Surrogate-model predictions

| compound | space group | case | theory | migration barrier [eV] |
|---|---|---|---|---|
| 4H-silicon carbide | P6₃mc | Si-vacancy-assisted migration of Si-site vanadium, q=0 | ML-predicted hybrid DFT (HSE06) | 5.37 |